Formula  Functional  Remark  n-SBH [eV]
NbPd<sub>3</sub>(112) [I4/mmm] on top of Ba<sub>5</sub>Nb<sub>4</sub>O<sub>15</sub>(0001) [P-3m1]  ML-r²SCAN+rVV10 with HSE06 band edges  this method failed a lab check  0.25
HfW<sub>2</sub>(110) [Fd-3m] on top of Ca<sub>2</sub>Ge(011) [Pnma]  ML-r²SCAN+rVV10 with HSE06 band edges  this method failed a lab check  0.41
Pm-3m AuZn(100) on P4/nmm LaCuOSe(102)  ML-r²SCAN+rVV10 with HSE06 band edges  this method failed a lab check  1.56
Co<sub>2</sub>Si(100) [Pnma] on top of GdNbO<sub>4</sub>(010) [C2/c]  ML-r²SCAN+rVV10 with HSE06 band edges  this method failed a lab check; 4f levels left out  0.97
ThTe(110) [Pm-3m] on top of Bi<sub>2</sub>O<sub>2</sub>Se(112) [I4/mmm]  ML-r²SCAN+rVV10 with HSE06 band edges  this method failed a lab check  -0.73
Fm-3m TiN(100) on R-3m LiCoO2(10-14)  ML-r²SCAN+rVV10 with HSE06 band edges  this method failed a lab check  1.12
Pmmn Cu3Al(001) on Pmn21 Cu2MgSiSe4(010)  ML-r²SCAN+rVV10 with HSE06 band edges  this method failed a lab check  1.04
Cu<sub>2</sub>GeTe<sub>3</sub>(121) [Imm2] on top of SrTe(100) [Fm-3m]  ML-r²SCAN+rVV10 with HSE06 band edges  this method failed a lab check  1.39
Nb(100) [Im-3m] on top of NdOBr(001) [P4/nmm]  ML-r²SCAN+rVV10 with HSE06 band edges  this method failed a lab check; 4f levels left out  1.10
Im-3m Fe(110) on P21 HfZrO4(001) [ferroelectric hafnia (100)]  ML-r²SCAN+rVV10 with HSE06 band edges  this method failed a lab check  1.53
PtGe(011) [Pnma] on top of CuAlTe<sub>2</sub>(110) [I-42d]  ML-r²SCAN+rVV10 with HSE06 band edges  this method failed a lab check  1.50
Cu(111) [Fm-3m] on top of NaMgF<sub>3</sub>(001) [Pnma]  ML-r²SCAN+rVV10 with HSE06 band edges  this method failed a lab check  3.48
I41/amd YSi2(001) on Pmn21 Cu3AsS4(110)  ML-r²SCAN+rVV10 with HSE06 band edges  this method failed a lab check  0.40
Ta(100) [Im-3m] on top of Ag<sub>2</sub>ZnSiS<sub>4</sub>(010) [Pc]  ML-r²SCAN+rVV10 with HSE06 band edges  this method failed a lab check  1.17
Fm-3m TiN(100) on P-4m2 AlInAs2(100) [zincblende (110)]  ML-r²SCAN+rVV10 with HSE06 band edges  this method failed a lab check  0.73
P63mc Ru7B3(10-10) on P21 HfZrO4(001) [ferroelectric hafnia (100)]  ML-r²SCAN+rVV10 with HSE06 band edges  this method failed a lab check  1.87